## Zr in P63/mmc, dilute Au solute
ML-DFT-r2SCAN results
heat of solution from its element: -0.7 eV

## cubic Na3Al3Cr2Ge7(110) surface in #216
ML-DFT-r2SCAN results
surface energy: 0.8 J/m²

## Na2BaMg2Ge2 in R-3m
ML-DFT-r2SCAN results
bulk modulus: 31 GPa

## Zr2ZnSi in Pmc21
ML-DFT-r2SCAN results
energy of formation: -0.7 eV per atom

## tetragonal Nb4MoIn2Si(100) surface in #140
ML-DFT-r2SCAN results
work function: 4.2 eV

## Hf2TiCo2Bi2As4 in Pm
ML-DFT-HSE06 results
estimated band gap: 0.0 eV

## SrSnO3/Ba0.5Sr0.5Hf0.75Ti0.25O3, strained to SrTiO3 (001)
an ML model of a dielectric-dependent hybrid+SOC results
remark: this method failed a lab check
electron barrier from the first layer into the second: 0.5 eV

## tetragonal BaZnSb2(112) surface in #129
ML-DFT-r2SCAN results
work function: 3.6 eV